## Pb(111) on In2O3(110) (bixbyite structure)
ML-r2SCAN+rVV10 with HSE06 band edges results
n-type Schottky barrier height: -0.2 eV

## V(110) bonded to C(111) (diamond structure)
ML-r2SCAN+rVV10 with HSE06 band edges results
n-type Schottky barrier height: 4.0 eV

## Cu$_{3}$Au(111) bonded to LaGaO$_{3}$(120) (orthorhombic perovskite structure)
ML-r2SCAN+rVV10 with HSE06 band edges results
n-type Schottky barrier height: 2.6 eV

## Sn(100) bonded to BaSO$_{4}$(001) (baryte structure)
ML-r2SCAN+rVV10 with HSE06 band edges results
n-type Schottky barrier height: 4.2 eV

## AgMg(110) bonded to YF$_{3}$(111) (β-YF3 structure)
ML-r2SCAN+rVV10 with HSE06 band edges results
n-type Schottky barrier height: 3.0 eV

## Zn(0001) bonded to SnO$_{2}$(101) (rutile structure)
ML-r2SCAN+rVV10 with HSE06 band edges results
n-type Schottky barrier height: -0.3 eV

## Ni(111) on CeO2(110) (fluorite structure)
ML-r2SCAN+rVV10 with HSE06 band edges results
n-type Schottky barrier height: 0.9 eV

## W(110) on BaF2(110) (fluorite structure)
ML-r2SCAN+rVV10 with HSE06 band edges results
n-type Schottky barrier height: 2.9 eV